compound & symmetry & theory & effective mass of electrons [m₀] \\
\hline
IK$_{2}$Sb & Fm-3m & ML-r2SCAN+rVV10 & 0.39 \\
RbNpBr$_{6}$ & R-3 & ML-r2SCAN+rVV10 & 6.2 \\
CaLa$_{4}$S$_{7}$ & Cm & ML-r2SCAN+rVV10 & 0.67 \\
CsRbMnCl$_{4}$ & P2$_{1}$/m & ML-r2SCAN+U+rVV10 & 0.51 \\
Sr4HfGe3O12 & Im-3m & ML-r²SCAN & 0.35 \\
C$_{26}$H$_{26}$Cu$_{2}$N$_{8}$O$_{8}$ & P-1 & ML-r2SCAN+rVV10 & 15.8 \\
TcH$_{3}$C$_{2}$O$_{2}$Cl$_{2}$ & P-1 & ML-r2SCAN+rVV10 & 15.2 \\
RaCaTi2O6 & P4/mmm & ML-HSE06 with spin-orbit coupling where it matters, over all directions & 0.72 \\